Estimated by a model fitted to DFT

## Nb2AlC(0001) [P6_3/mmc]/Cu3Au(100) [Pm-3m] stack
ML-predicted r²SCAN+rVV10 results
work per unit area to separate the interface into two free surfaces: 4.55 J m⁻²

## VB(010) [Cmcm]/HfTe3(001) [P2_1/m] stack
ML-predicted r²SCAN+rVV10 results
work per unit area to separate the interface into two free surfaces: 2.28 J m⁻²

## Pm-3m SmRh(111) on I222 Ag2BaSnS4(100)
ML-predicted r²SCAN+rVV10 results
remark: this method failed a lab check: work of separation
work per unit area to separate the interface into two free surfaces: 2.33 J m⁻²

## CaSnO3(10-14) [R-3]/MgGeAs2(110) [I-42d] stack
ML-predicted r²SCAN+rVV10 results
work per unit area to separate the interface into two free surfaces: 1.32 J m⁻²

## CoAl(110) [Pm-3m]/Cs2O(0001) [R-3m] stack
ML-predicted r²SCAN+rVV10 results
remark: this method failed a lab check: work of separation
work per unit area to separate the interface into two free surfaces: 0.47 J m⁻²

## TiSb2(110) [I4/mcm]/ScSb(100) [Fm-3m] stack
ML-predicted r²SCAN+rVV10 results
work per unit area to separate the interface into two free surfaces: 1.1 J m⁻²

## Au(100) [Fm-3m]/NbC(100) [Fm-3m] stack
ML-predicted r²SCAN+rVV10 results
work per unit area to separate the interface into two free surfaces: 1.85 J m⁻²

## YSi2(10-10) [P6/mmm]/Ge(111) [Fd-3m] stack
ML-predicted r²SCAN+rVV10 results
remark: this method failed a lab check: work of separation
work per unit area to separate the interface into two free surfaces: 1.38 J m⁻²

## Ni2Si(001) [Pnma]/InBO3(10-11) [R-3c] stack
ML-predicted r²SCAN+rVV10 results
remark: this method failed a lab check: work of separation
work per unit area to separate the interface into two free surfaces: 1.37 J m⁻²

## BaMgF4(010) [Cmc2_1]/BeSe(110) [F-43m] stack
ML-predicted r²SCAN+rVV10 results
work per unit area to separate the interface into two free surfaces: 0.42 J m⁻²

## CuI(100) [F-43m]/Sr2In2O5(100) [Ima2] stack
ML-predicted r²SCAN+rVV10 results
work per unit area to separate the interface into two free surfaces: 1.66 J m⁻²

## Os(10-10) [P6_3/mmc]/OsP2(010) [Pnnm] stack
ML-predicted r²SCAN+rVV10 results
remark: this method failed a lab check: work of separation
work per unit area to separate the interface into two free surfaces: 3.83 J m⁻²

## Pm-3m SrTl(100) on R-3m RbHoSe2(10-11)
ML-predicted r²SCAN+rVV10 results
remark: this method failed a lab check: work of separation
work per unit area to separate the interface into two free surfaces: 0.87 J m⁻²

## NaHoS2(10-14) [R-3m]/MnF2(100) [P4_2/mnm] stack
ML-predicted r²SCAN+rVV10 results
work per unit area to separate the interface into two free surfaces: 0.6 J m⁻²

## RuO2(110) [P4_2/mnm]/TmIn3(100) [Pm-3m] stack
ML-predicted r²SCAN+rVV10 results
work per unit area to separate the interface into two free surfaces: 3.5 J m⁻²

## C2/m Gd3BiO3(20-1) on I4/mmm Rb2HgO2(001)
ML-predicted r²SCAN+rVV10 results
work per unit area to separate the interface into two free surfaces: 1.01 J m⁻²